Surrogate-model predictions for known or invented materials:

When amorphous Hf₂₈Mo₁₄Zr₅₈ is calculated with ML-DFT-r2SCAN (remark: a learned potential made the glass), the formation energy is 0.1 eV atom⁻¹. When the (001) surface of CsAgS3 in C2/c is calculated with ML-r2SCAN+rVV10, the surface energy is 0.2 J/m². When amorphous SiO2/HfO2 with an oxide layer of 50% Ce and 50% Ra is calculated with ML-DFT-r2SCAN (remark: a learned potential made the glass; this method failed a lab check; the HfO2 is largely crystalline), the threshold voltage shift is -0.74 V. When a (111)-oriented surface of barium chlorobromide in P4/nmm, tetragonal is calculated with ML-DFT-r2SCAN, the ionisation energy is 6.8 eV.